Within ML-HSE06, cubic PbCsH4 (F-43m, #216) is found to have a predicted band gap of 0.7 eV.

Within ML-r²SCAN, the (0001) face of rhombohedral Hf2Pd3Ag2 (R-3m, #166) is found to have a surface energy of 1.1 J/m2.

amorphous SiO2/HfO2 with an oxide layer of 75% Ti and 25% Dy was studied in ML-r²SCAN (remark: a learned potential made the glass; this method failed a lab check; the HfO2 is largely crystalline), where its threshold shift equals -0.12 V.

orthorhombic NaZrTi4NbSi10As2 (Pmm2, #25) was studied in ML-rev-vdW-DF2, where its predicted band gap equals 0.0 eV.

Within ML-r²SCAN+D3, amorphous Ge18Al6Sb11Se65 (remark: a learned potential made the glass) is found to have a predicted gap without tail states of 1.8 eV.

Within ML-r²SCAN, tetragonal BaRh8Cu4 (I4/mmm, #139) is found to have a plasma frequency of 3.3 eV.

monoclinic Y10Si2S5O5 (C2/m, #12) was studied in ML-r²SCAN+rVV10, where its mean linear thermal expansion at 300 K equals 10 ppm/K.

LuAl7O12 (P-4m2) was studied in ML-r²SCAN, where its electronic permittivity equals 3.2.